Estimated by a model fitted to DFT

| Formula | Functional | Remark | Result |
|---|---|---|---|
| P63/mmc Pt2B(0001) on Pnnm FeAs2(001) | ML-estimated r²SCAN+rVV10 | this method failed a lab check: work of separation | separation work 3 J/m^2 |
| CaSO4 (010) [Cmcm] grown on ScVO4 (110) [I4_1/amd] | ML-estimated r²SCAN+rVV10 | - | separation work 0.4 J/m^2 |
| Pr (0001) [P6_3/mmc] grown on Mn2Au (103) [I4/mmm] | ML-estimated r²SCAN+rVV10 | - | separation work 2.3 J/m^2 |
| Fd-3m La2Hf2O7(110) on Fm-3m LaP(100) | ML-estimated r²SCAN+rVV10 | - | separation work 0.6 J/m^2 |
| film of Cr (110) on Si3N4 (0001) (α-silicon nitride structure) | ML-estimated r²SCAN+rVV10 | this method failed its lab check | ideal work of separation (W_sep) 3.2 J/m^2 |
| P63/mmc Ru(0001) on Fm-3m NiSi2(111) | ML-estimated r²SCAN+rVV10 | - | separation work 4.2 J/m^2 |
| film of Y (0001) on ZrO2 (−111) (baddeleyite structure) | ML-estimated r²SCAN+rVV10 | this method failed a lab check: a work of adhesion's change between two substrates | ideal work of separation (W_sep) 2 J/m^2 |
| RbCaF3 (110) [Pm-3m] grown on Cs2HgO2 (001) [I4/mmm] | ML-estimated r²SCAN+rVV10 | - | separation work 0.2 J/m^2 |
| WC (10-10) [P-6m2] grown on TiSe2 (0001) [P-3m1] | ML-estimated r²SCAN+rVV10 | - | separation work 0.4 J/m^2 |
| film of Ga (010) on SnO (001) (litharge type) | ML-estimated r²SCAN+rVV10 | this method failed a lab check: a work of adhesion's change between two substrates | ideal work of separation (W_sep) 0.4 J/m^2 |
| NbAs (001) [I4_1md] grown on Na2Te (110) [Fm-3m] | ML-estimated r²SCAN+rVV10 | this method failed a lab check: work of separation | separation work 1.1 J/m^2 |
| V3Sn (100) [Pm-3n] grown on BiVO4 (110) [C2/c] | ML-estimated r²SCAN+rVV10 | this method failed a lab check: work of separation | separation work 2.1 J/m^2 |
| Ti5Te4 (100) [I4/m] grown on Sr3GeO (100) [Pnma] | ML-estimated r²SCAN+rVV10 | this method failed a lab check: work of separation | separation work 0.7 J/m^2 |
| CoSi2 (111) [Fm-3m] grown on YGe3 (010) [Cmcm] | ML-estimated r²SCAN+rVV10 | - | separation work 2.6 J/m^2 |
| LaRu2 (111) [Fd-3m] grown on TiS2 (0001) [P-3m1] | ML-estimated r²SCAN+rVV10 | this method failed a lab check: work of separation | separation work 2.1 J/m^2 |
| Al (111) [Fm-3m] grown on SrMg (110) [Pm-3m] | ML-estimated r²SCAN+rVV10 | - | separation work 1.5 J/m^2 |
| YGe3 (001) [Cmcm] grown on RbDyO2 (0001) [R-3m] | ML-estimated r²SCAN+rVV10 | this method failed a lab check: work of separation | separation work 0.3 J/m^2 |
| Pt2Ge (10-10) [P-62m] grown on BaTe2 (112) [I4/mcm] | ML-estimated r²SCAN+rVV10 | this method failed a lab check: work of separation | separation work 1.4 J/m^2 |
| MoB (001) [I4_1/amd] grown on Ti (10-10) [P6_3/mmc] | ML-estimated r²SCAN+rVV10 | - | separation work 5 J/m^2 |
| TaSi2 (0001) [P6_422] grown on GaSe (0001) [P-6m2] | ML-estimated r²SCAN+rVV10 | this method failed a lab check: work of separation | separation work 0.6 J/m^2 |
| IrGe (001) [Pnma] grown on Bi2Se3 (0001) [R-3m] | ML-estimated r²SCAN+rVV10 | this method failed a lab check: work of separation | separation work 0.6 J/m^2 |
| Pt2Si (112) [I4/mmm] grown on Pt (111) [Fm-3m] | ML-estimated r²SCAN+rVV10 | - | separation work 3.5 J/m^2 |
| Co (0001) [P6_3/mmc] grown on Gd2BiO2 (103) [I4/mmm] | ML-estimated r²SCAN+rVV10 | - | separation work 2.1 J/m^2 |
| V3Si (111) [Pm-3n] grown on TaP (001) [I4_1md] | ML-estimated r²SCAN+rVV10 | - | separation work 5.2 J/m^2 |
| Nb2Se (001) [C2/m] grown on Tc (10-10) [P6_3/mmc] | ML-estimated r²SCAN+rVV10 | - | separation work 2.5 J/m^2 |
| PbS (100) [Fm-3m] grown on BiSe2 (100) [C2/m] | ML-estimated r²SCAN+rVV10 | - | separation work 0.6 J/m^2 |
| film of Fe (110) on NaF (001) (rock salt type) | ML-estimated r²SCAN+rVV10 | this method failed a lab check: a work of adhesion's change between two substrates | ideal work of separation (W_sep) 0.5 J/m^2 |
| IrO2 (110) [P4_2/mnm] grown on PdSb2 (100) [Pa-3] | ML-estimated r²SCAN+rVV10 | - | separation work 2.1 J/m^2 |
| RuO2 (101) [P4_2/mnm] grown on Nb5N6 (0001) [P6_3/mcm] | ML-estimated r²SCAN+rVV10 | - | separation work 3.2 J/m^2 |
| Co2FeGa (100) [Fm-3m] grown on MoN (10-10) [P6_3mc] | ML-estimated r²SCAN+rVV10 | - | separation work 4 J/m^2 |
| TaS2 (0001) [P6_3/mmc] grown on Ag3PO4 (110) [P-43n] | ML-estimated r²SCAN+rVV10 | this method failed a lab check: work of separation | separation work 0.7 J/m^2 |
| I4/mmm In(001) on Fm-3m TiN(100) | ML-estimated r²SCAN+rVV10 | - | separation work 0.9 J/m^2 |